melt-quenched amorphous aluminum magnesium silicon oxide (Al0.65Mg0.26Si0.09O1.415)
functional: an ML model of a learned potential
specific mass: 2.82 g/cm3

melt-quenched amorphous Sb-S-Te-Si (33 at.% S, 18 at.% Te and 13 at.% Si, balance Sb)
functional: an ML model of a learned potential
specific mass: 4.23 g/cm3